- Rh3In3V2Na4O16 (space group R-3m, #166): ML-DFT (r2SCAN) hole mass 3.5 mₑ
- MnInScF6 (space group C2, #5): ML-r2SCAN+U hole mass 3.7 mₑ
- BaBi2F8 (space group R-3m, #166): ML-DFT (r2SCAN) hole mass 3.07 mₑ
- KMn2ZnCl2F12 (space group Pbcm): ML-r2SCAN+U hole mass 9.2 mₑ
- Co7SbAsO12 (space group C2/c, #15): ML-r2SCAN+U hole mass 7.2 mₑ
- NbTiO3N (space group Amm2, #38): ML-r2SCAN+U hole mass 1.63 mₑ
- YKSeSO8 (space group C2/m, #12): ML-DFT (r2SCAN) hole mass 6.8 mₑ
- H3BrN4O2 (space group Ama2, #40): ML-r2SCAN+rVV10 hole mass 5.1 mₑ
- SnSr3O4 (space group C2/m, #12): ML-DFT (r2SCAN) hole mass 0.85 mₑ
- Ca15Ag4Sn6P24 (space group C2/c): ML-DFT (r2SCAN) hole mass 0.94 mₑ
- Ir2ZrThO7 (space group Fd-3m, #227): ML-DFT (r2SCAN) hole mass 2.16 mₑ
- ScAcK2Te4 (space group P6_3/mmc, #194): ML-r2SCAN+rVV10 hole mass 0.64 mₑ
- Sn2NaKI6 (space group R3, #146): ML-r2SCAN+rVV10 hole mass 0.282 mₑ
- Mn3CsFrCl8 (space group Cm, #8): ML-r2SCAN+U+rVV10 hole mass 9.6 mₑ
- ZnCaAsI (space group R-3m, #166): ML-r2SCAN+rVV10 hole mass 0.75 mₑ
- Ru3PtO4F8 (space group Cc): ML-r2SCAN+rVV10 hole mass 7.1 mₑ